# Machine-learning estimates for real and hypothetical materials

ML-r2SCAN+rVV10 with HSE06 band edges predicts that the Fm-3m TiN (100)/Fm-3m LiH (100) contact (remark: this method failed a lab check) has an Ec − EF at the interface of 1.01 eV.
ML-HSE06 on a learned potential's paths gives interstitial selenium diffusion in MgIn2Se4 (magnesium indium selenide) (I-4) (path: the easiest) a migration energy of 0.58 eV.
ML-r²SCAN gives GeV4O8 (F-43m) a hole effective mass mh* of 8.6 m₀.
ML-r2SCAN with HSE06 band edges gives the point defect La_Sr in Sr6ScAl(BO3)6 (R-3) (in the growth regime where the defect forms most readily) (remark: further charges may be stable) a formation energy with the Fermi level at midgap of -0.44 eV.
ML-r2SCAN with HSE06's shift gives amorphous Fe78Sr22 oxide (remark: a learned potential made the glass; this method failed a lab check) a predicted optical gap E_opt from Tauc extrapolation of 4.01 eV.
ML-HSE predicts that LiTiNiAl (F-43m) has a predicted VBM–CBM gap of 1.01 eV.
an ML model of a dielectric-dependent hybrid with spin–orbit coupling gives the junction between β-Al0.75In0.5Ga0.75O3 and β-Al1.5Ga0.5O3 grown on β-Ga2O3(001) (remark: this method failed a lab check) a valence-band edge of the first layer above that of the second layer of 0.42 eV.
ML-GGA-PBEsol predicts that Hf2Ge3Si (Pmma) has a bulk resistivity at room temperature of 20.8 μΩ-cm.